Estimates, from a fitted model

# ML-estimated hardness [GPa]; ML-estimated Debye θ [kelvin]; ML-estimated mean atomic volume [Å³]; ML-estimated total thermal conductivity [W/(m K)]
B2O6W: 7.9, 400, 11.64, 8
N7Sc3W2: 12.4, 446, 12.26, 8
Cr3N1.365Te0.585: 9.5, 442, 11.73, 6.4
C2CrCu: 9.3, 492, 10.01, 16
NbTiGa: 6.9, 371, 16.72, 12
As3Eu6O11Pd3: 4.77, 288, 15.81, 2.2
CSrZn: 5.1, 359, 19.52, 5.9
Zr0.68Mo0.32C: 23.4, 699, 12.02, 19